Estimates for ideal, clean interfaces

Fd-3m CoAl2O4(110) on Pnma LaFeO3(100); ML-predicted r2SCAN+rVV10; ideal work of separation (W_sep): 3.06 J/m²
orthorhombic Ni3B(001)/cubic Nb(100); ML-predicted r2SCAN+rVV10; ideal work of separation (W_sep): 5.33 J/m²
cubic Cu(111)/hexagonal Nb2AlC(0001); ML-predicted r2SCAN+rVV10; ideal work of separation (W_sep): 4.34 J/m²
Fm-3m Au(110) on R-3m YOF(0001); ML-predicted r2SCAN+rVV10 (remark: this method failed a lab check: work of separation); ideal work of separation (W_sep): 0.47 J/m²
hexagonal Sr(10-11)/cubic Ag(100); ML-predicted r2SCAN+rVV10; ideal work of separation (W_sep): 1.55 J/m²
cubic Al(110)/tetragonal Mg2NF(001); ML-predicted r2SCAN+rVV10 (remark: this method failed a lab check: work of separation); ideal work of separation (W_sep): 1.3 J/m²
P42/mnm MoO2(001) on Pm-3m HfRu(100); ML-predicted r2SCAN+rVV10; ideal work of separation (W_sep): 4.39 J/m²
tetragonal MnPd(001)/cubic BaZrO3(110); ML-predicted r2SCAN+rVV10 (remark: this method failed a lab check: work of separation); ideal work of separation (W_sep): 1.62 J/m²
cubic Al(100)/TaN(10-11) (P-6m2); ML-predicted r2SCAN+rVV10; ideal work of separation (W_sep): 3.58 J/m²
SiO2(110) (I-42d)/tetragonal PtS(101); ML-predicted r2SCAN+rVV10; ideal work of separation (W_sep): 1.47 J/m²
Pm-3m RuAl(110) on P6/mmm LaCu2(10-11); ML-predicted r2SCAN+rVV10; ideal work of separation (W_sep): 3.07 J/m²
orthorhombic ZrPtGe(100)/tetragonal Ag2ZnSnS4(001); ML-predicted r2SCAN+rVV10 (remark: this method failed a lab check: work of separation); ideal work of separation (W_sep): 3.25 J/m²
cubic VN(100)/orthorhombic Ba2In2O5(100); ML-predicted r2SCAN+rVV10 (remark: this method failed a lab check: work of separation); ideal work of separation (W_sep): 2.07 J/m²
I4/mcm Fe2B(211) on Pm-3m VRh3(110); ML-predicted r2SCAN+rVV10; ideal work of separation (W_sep): 4.78 J/m²
tetragonal Mo2N(001)/tetragonal Sr4As2O(001); ML-predicted r2SCAN+rVV10 (remark: this method failed a lab check: work of separation); ideal work of separation (W_sep): 1.18 J/m²
hexagonal Be(0001)/cubic NaCl(100); ML-predicted r2SCAN+rVV10 (remark: this method failed a lab check: work of separation); ideal work of separation (W_sep): 0.3 J/m²